These calculated values have been blurred a little, so none is exact

monoclinic HfO2, Al on Hf's site next to a vacancy of O by approximate HSE06 -> fixed-charge binding energy (q = -1) 0.08 eV